HgGa2Se3 (Pmma, No. 51), Hg-on-Ga antisite by ML-r²SCAN with HSE06 band edges (remark: further charges may be stable) -> acceptor ionization energy (0/-1) 0.23 eV
BaSe3 (Cmcm, No. 63) by ML-HSE06, on the structure from r²SCAN -> optical dielectric constant ε_∞ calculated with HSE06 6.84
Pt3Ge2(100) (Pnma)/yttrium indium oxide (10-10) (P63cm) interface by ML-r²SCAN+rVV10 with HSE06 band edges (remark: this method failed a lab check) -> Schottky barrier Φ_n 0.78 eV
CsBePO4 (Pnma) by ML-r2SCAN -> hole effective mass m_h* 3.7 m_e
Li4TiSe4 (P-43m, No. 215), neutral Li vacancy, Li-rich by ML-r2SCAN -> defect formation enthalpy ΔH_f 3.26 eV
Gd2Re2O7 (I41/a, No. 88), Gd_Re + Re_Gd antisite pair, charge: 0 by ML-r²SCAN+U -> total energy change on exchanging the positions of two nearby atoms 4.55 eV
cobalt disilicide (111)/1L-SnS2 by ML-r²SCAN+rVV10 with HSE06 band edges (remark: this method failed a lab check) -> Schottky barrier Φ_n 0.15 eV
amorphous Nb–Ti–Zr–Ge–O (15.4 at.% Nb, 6.2 at.% Ti, 5.5 at.% Zr, 3.7 at.% Ge and 69.2 at.% O) by ML-r²SCAN+rVV10 (remark: a learned potential made the glass) -> energy of formation from the elements -2.94 eV/atom
Li16Mn8Al16Se37S2 (P1, No. 1), (1-11)-oriented surface by ML-r²SCAN+rVV10 -> surface energy γ 0.65 J m-2
Ti4Ta3 (P21/m, No. 11) by ML-r²SCAN, quasi-harmonic to first order -> direction-averaged linear expansion coefficient α_L(300 K) computed with the r2SCAN functional 7.4 ppm/K
BiRuS (Pc, No. 7) by ML-r²SCAN+rVV10 -> rigidity modulus 80 GPa
CaRuAs (P4/nmm, No. 129) by ML-r2SCAN -> predicted bandgap 0.00 eV
LaYB2O6 (P-1) by ML-r²SCAN0 (remark: without LO-TO splitting) -> highest optical phonon frequency at Γ 1360 cm^-1
amorphous Y–Zr–O (32.1 at.% Y, 6.6 at.% Zr and 61.3 at.% O) by ML-r²SCAN+rVV10 (remark: a learned potential made the glass) -> mass density 5.18 g/cm3
Ag3MnO4 (C2/c, No. 15) by ML-r²SCAN and HSE06 -> static relative permittivity 10.3
YHf2NiCu2In3 (Amm2, No. 38) by ML-r2SCAN -> enthalpy of formation -0.37 eV/atom